Rough figures, taken from calculations and perturbed at random

Q: What does approximate r2SCAN give for the Mg interstitial, q = +2 in YOF (rhombohedral) (remark: The lowest form's or the saddle's largest moves, in the smaller cell and then in HSE06, add up to over 0.8 Å, so HSE06's value is less sure)?
A: The migration barrier (in all three dimensions) is 3.68 eV.